Values estimated by a neural network for known or invented materials (not calculations).

Crystal, Space group, System, Method, Remark, Result
Ca2FeMoO6, P21/c, "(010) surface, from the bulk band edges", ML-r2SCAN+U, -, ionization energy 4.98 eV
orthorhombic F₁₁LaZr₂, Ibam, -, ML-HSE, -, predicted band gap 8.30 eV
Al₃Pb on top of amorphous ZrO₂, -, -, ML-r²SCAN, a learned potential made the glass; this method failed a lab check, effective work function 3.65 eV
rhombohedral Mg₇Sr₂, R3̄m, -, ML-r²SCAN, -, shear modulus 18.8 GPa